These calculated values have been blurred a little, so none is exact.

For the energy on the Ga site in the fourth atomic layer of In₀.₅Ga₀.₅As relative to the main interface site of Zn in place of Al, Ga or In at the interface of In0.5Al0.5As on In0.5Ga0.5As(001) (1.44×10¹⁴ per cm²), approximate r²SCAN yields -0.02 eV.
The table lists the approximate HSE06 transition level ε(0/-1) measured from the VBM for F on S's site next to W on Mo's site in 2H-MoS2 (P63/mmc) as 1.06 eV.
The approximate HSE06 transition level ε(+1/0) measured from the VBM for a Na–H defect pair (Na_{Ca}–Hᵢ) in alpha-calcium fluoride is about 1.06 eV.
[approximate HSE06] The E_mig within the (1̄ 0 2) plane for In migration by the interstitial mechanism in HfO2 (P21/c, monoclinic, charge +3) is about 3.01 eV.
Approximate HSE06 predicts the transition level ε(0/-1) measured down from the CBM for B on Si's site next to B on Si's site in Si2N2O (Cmc21) (remark: the host may rearrange around B_Si–B_Si(0)) to be about 4.81 eV.
This section concerns Nb-vacancy-assisted migration of Nb-site Ag in bcc niobium, whose activation energy of diffusion in approximate r²SCAN is about 3.3 eV.
The predicted transition level ε(+1/0) measured from the VBM for a vacancy–H defect pair (V_{C}–Hᵢ) in 3C-silicon carbide, using approximate HSE06, is 2.19 eV.
Q: What is the approximate r2SCAN (VASP, on a learned potential's structure, cutoff ev: 450, mesh ang: 32) segregation energy per defect for the second variant of the Σ13(510) copper grain boundary with oxygen occupying interstitial position 2? A: -0.83 eV.
The conduction band offset ΔE_c (positive if lower in Cd₀.₃₇₅Mg₀.₆₂₅Te) that approximate HSE06+SOC assigns to the Mg₀.₆₂₅Cd₀.₃₇₅Te/CdTe₀.₇₅Se₀.₂₅ heterojunction, coherently strained to (001)-oriented CdTe is about -0.72 eV.
With the approximate HSE06 functional, the transition level ε(+3/+1) measured down from the CBM for a vacancy–H defect pair (V_{O}–Hᵢ) in α-alumina (remark: the atom fills the vacancy) works out to 5.8 eV.
For the Mo Σ5(310) grain boundary with C at interstitial site 1, the segregation energy per defect at the approximate r2SCAN (VASP, on a learned potential's structure, mesh ang: 32) level of theory is -2.36 eV.
Estimated E_rel (lowest found at r = 4.28 Å, q = +1, zero at the nearest pair) for Sc on Hf's site next to a vacancy of O in monoclinic HfO2 (P21/c) (approximate r²SCAN): about 0.87 eV.
In approximate LDA (Quantum ESPRESSO, on a learned potential's structure), the segregation energy per defect associated with the Ru (112̄2) GB + C interstitial (site #1) is about -0.96 eV.
In the approximate HSE06 description of a N–vacancy defect pair (N_{O}–V_{Al}) in rhombohedral lanthanum aluminate (R3̄c) (remark: N_O–v_Al(+5) may not be converged; the host may rearrange around N_O–v_Al(+4)), the transition level ε(+5/+4) measured from the VBM is about 0.18 eV.
The conduction band offset ΔE_c (positive if lower in Al₂O₃) obtained with approximate r2SCAN+rVV10 with HSE06 band edges for rhombohedral InGaZnO₄(112̄0) grown on rhombohedral Al₂O₃(011̄2) is -4.62 eV.
Our approximate r²SCAN estimate of the segregation energy relative to bulk silicon for substitutional Sn on Ge or Si sites at the Si₀.₅Ge₀.₅/Si(001) interface (sheet concentration of 0.84×10¹⁴ atoms/cm²) (remark: the alloy is an ordered stand-in) is 0.0 eV.
We consider C on O's site next to Y on Zr's site in monoclinic ZrO2 (P21/c), for which the approximate r²SCAN E_rel (lowest found at r = 3.88 Å, q = -3, zero at the nearest pair) is about -0.38 eV.
